Estimated by a model fitted to DFT

Compound; Symmetry; System; Functional; Remark; Result
monoclinic Ga2O3; -; Co_i–Ga_i complex; estimated HSE06; shallow levels aren't counted; E(5+/4+) - E_VBM 1.87 eV
Hf1 O2; Pca21; W_Hf–K_i complex; ML-estimated HSE06; -; pairing energy ((W_Hf-K_i) (q = +3) formed from W_Hf (q = +2) + K_i (q = +1), energy cost of separating the pair) 0.05 eV
alpha-quartz SiO2; -; Mg_Si–O_Si complex; surrogate HSE06; shallow levels aren't counted; E(2−/4−) - E_VBM 6.6 eV
tetragonal SrTiO3; I4/mcm; vacancy of O next to interstitial Cl; ML-estimated HSE06; -; pairing energy ((V_O-Cl_i) (q = +1) formed from V_O (q = +2) + Cl_i (q = -1), energy cost of separating the pair) 0.71 eV
C; Fd-3m; Ba on C's site next to Br on C's site; ML-predicted HSE06; -; pairing energy (neutral pair from neutral constituents, energy cost of separating the pair) 6.03 eV
rock-salt MgO; -; Ca_Mg–Li_Mg complex; ML-estimated HSE06; -; pairing energy ((Ca_Mg-Li_Mg) (q = +1) formed from Ca_Mg (q = +1) + Li_Mg (q = 0), energy cost of separating the pair) 0.52 eV
ordered Hf0.5Zr0.5O2; Pc; interstitial Re diffusion, ordered ferroelectric, charge state +4; ML-predicted HSE06; -; migration barrier 2.72 eV
wurtzite AlN; -; Te_N–Be_i complex; ML-estimated HSE06; -; pairing energy ((Te_N-Be_i) (q = +1) formed from Te_N (q = +1) + Be_i (q = 0), energy cost of separating the pair) 0.62 eV
rutile SnO2; -; Ag_Sn–C_O complex; ML-predicted HSE06; -; pairing energy ((Ag_Sn-C_O) (q = +5) formed from Ag_Sn (q = -1) + C_O (q = +6), energy cost of separating the pair) 4.99 eV
diamond-cubic Ge; Fd-3m; O on Ge's site next to Pt on Ge's site; ML-predicted HSE06; -; pairing energy ((O_Ge-Pt_Ge) (q = +1) formed from O_Ge (q = +1) + Pt_Ge (q = 0), energy cost of separating the pair) 1.44 eV
CuAu-I ordered In0.5Ga0.5As; -; Si_As–F_i complex, ordered alloy structure; estimated HSE06; -; pairing energy (neutral pair from neutral constituents, energy cost of separating the pair) 1.07 eV
cubic ZnSe; -; Re_Zn–Si_Zn complex; ML-predicted HSE06; -; pairing energy ((Re_Zn-Si_Zn) (q = +1) formed from Re_Zn (q = -1) + Si_Zn (q = +2), energy cost of separating the pair) 0.93 eV
C1 Ti1; Fm-3m; W–vacancy pair moving on the C sublattice, rock-salt; ML-predicted r²SCAN; -; migration barrier 4.76 eV
sapphire (Al2O3); -; V_Al–Na_i complex; ML-estimated HSE06; shallow levels aren't counted; E(3+/2+) - E_VBM 0.13 eV
Hf1 O4 Si1; I41/amd; interstitial Cd diffusion, zircon-type, charge state 0; ML-HSE06; -; migration barrier 0.3 eV
O4 Si1 Zr1; I41/amd; interstitial Zn diffusion, zircon-type, charge state +2; ML-estimated HSE06; -; migration barrier 0.12 eV